1. Al$_2$Pb(BO$_3$)$_2$F$_2$ in I4$_1$/amd, $\mathrm{Cl_{O}}$: ML-r2SCAN with HSE06 band edges (remark: further charges may be stable) ε(+1/0) − E$_v$ 4.25 eV